Machine-learning estimates for real and hypothetical materials:

ML-r2SCAN predicts that SrTa$_{2}$V$_{2}$Sb$_{2}$O$_{16}$ in #12 has an E of 114 GPa.
ML-r2SCAN gives Th$_{2}$SbSN in #45 a binding energy of the hole polaron of 26.4 meV.
ML-r2SCAN+rVV10 with HSE06 band edges predicts that N on Se's site in BaSe2 in C2/c (in the growth that favours it most) (remark: further charges may be stable) has a formation energy (charge 0, Fermi level at VBM) of 4.14 eV.
ML-r2SCAN gives SrScAgZn in Cm a reflectivity (633 nm) of 59.3 %.
ML-r2SCAN with HSE06 band edges gives Cd vacancy in Sr4Be3Cd3Se4S6 in Pnma (in the growth that favours it most) (remark: further charges may be stable) a formation energy (charge 0, Fermi level at VBM) of 1.52 eV.
ML-r2SCAN+rVV10 predicts that the Sn(101)/hexagonal Co(10$\bar{1}$0) interface has a d$_{min}$ (film–substrate) of 2.54 angstrom.
ML-r2SCAN gives ZrHfSn in #129 an estimated band gap with SOC of 0.00 eV.
ML-r2SCAN gives BeSi4S9 in P42/mnm an estimated lowest direct bandgap of 2.99 eV.